Machine-learning estimates, not calculations

We ran ML-predicted HSE06 hybrid DFT on Sn_Ga–Y_Ga in gallium nitride and found that its binding energy (positive if they attract) (Fermi level at the valence band's top) is -0.03 eV. When Ge diffusing interstitially in bixbyite scandium oxide (net charge +4) is calculated with estimated r2SCAN meta-GGA, the migration barrier is 2.01 eV.